Surrogate-model predictions

When As on Hf's site next to interstitial Cr in HfO2 (Pca21) is calculated with ML-hybrid DFT (HSE06), the binding energy of the complex ($\mathrm{As_{Hf}}^{-}$ + $\mathrm{Cr_{i}}^{+}$ ⇌ ($\mathrm{As_{Hf}}$-$\mathrm{Cr_{i}}$)$^{0}$, positive if bound) is 1.29 eV.
We ran ML-estimated hybrid DFT (HSE06) on the Al–O complex ($\mathrm{Al_{Si}}$–$\mathrm{O_{Si}}$) in 4H-SiC and found that its binding energy of the complex ($\mathrm{Al_{Si}}^{-}$ + $\mathrm{O_{Si}}^{2+}$ ⇌ ($\mathrm{Al_{Si}}$-$\mathrm{O_{Si}}$)$^{+}$, positive if bound) is 1.22 eV.